Surrogate-model predictions for materials that may not exist (not first-principles results).

With ML-r²SCAN+rVV10, we obtain for amorphous Si$_{23.4}$B$_{6.3}$W$_{5.2}$O$_{51.4}$N$_{13.7}$ (remark: a learned potential made the glass) a gravimetric density of 3.2 g/cm3.
With ML-r²SCAN+rVV10, we obtain for amorphous Zr49Al28Zn23 oxide (remark: a learned potential made the glass) a gravimetric density of 4.9 g/cm3.
Calculations on amorphous Al54Si46 oxynitride with 37% N with ML-r²SCAN+rVV10 (remark: a learned potential made the glass) yield a gravimetric density of 2.9 g/cm3.
With ML-r²SCAN+rVV10, we obtain for amorphous zirconium hafnium aluminum titanium oxide (Zr$_{0.52}$Hf$_{0.23}$Al$_{0.18}$Ti$_{0.07}$O$_{1.91}$) (remark: a learned potential made the glass) a gravimetric density of 6.1 g/cm3.
Calculations on amorphous Te-Sb-Ge (14 at.% Sb and 10 at.% Ge, balance Te) with ML-r²SCAN+rVV10 (remark: a learned potential made the glass) yield a gravimetric density of 5.7 g/cm3.
With ML-r²SCAN+rVV10, we obtain for amorphous B$_{20.2}$Al$_{16.7}$Si$_{3.5}$Ba$_{3.5}$O$_{37.1}$N$_{19.1}$ (remark: a learned potential made the glass) a gravimetric density of 2.9 g/cm3.
With ML-DFT-r2SCAN, we obtain for amorphous Cu57Hf27Te16 (remark: a learned potential made the glass) a gravimetric density of 10.2 g/cm3.
With ML-r²SCAN+rVV10, we obtain for amorphous Se46Nb27Si27 oxide (remark: a learned potential made the glass) a gravimetric density of 3.8 g/cm3.
Calculations on amorphous hafnium aluminum yttrium oxide (Hf$_{0.45}$Al$_{0.29}$Y$_{0.26}$O$_{1.725}$) with ML-r²SCAN+rVV10 (remark: a learned potential made the glass) yield a gravimetric density of 6.9 g/cm3.
With ML-r²SCAN+rVV10, we obtain for amorphous B$_{25.3}$La$_{19.1}$O$_{34}$N$_{21.7}$ (remark: a learned potential made the glass) a gravimetric density of 4.7 g/cm3.
With ML-r²SCAN+rVV10, we obtain for amorphous Se-In-Te-Sn (29 at.% In, 22 at.% Te and 5 at.% Sn, balance Se) (remark: a learned potential made the glass) a gravimetric density of 5.6 g/cm3.
Calculations on amorphous As-Se-Sb (32 at.% Se and 20 at.% Sb, balance As) with ML-r²SCAN+rVV10 (remark: a learned potential made the glass) yield a gravimetric density of 5.0 g/cm3.
With ML-r²SCAN+rVV10, we obtain for amorphous Hf56Si26Ta18 oxynitride with 50% N (remark: a learned potential made the glass) a gravimetric density of 8.3 g/cm3.
Calculations on amorphous Ba68W22In10 oxide with ML-r²SCAN+rVV10 (remark: a learned potential made the glass) yield a gravimetric density of 5.9 g/cm3.
With ML-r²SCAN+rVV10, we obtain for amorphous Ag53Ni47 oxide (remark: a learned potential made the glass) a gravimetric density of 7.3 g/cm3.
With ML-r²SCAN+rVV10, we obtain for amorphous In11Ge11As10Te68 (remark: a learned potential made the glass) a gravimetric density of 5.6 g/cm3.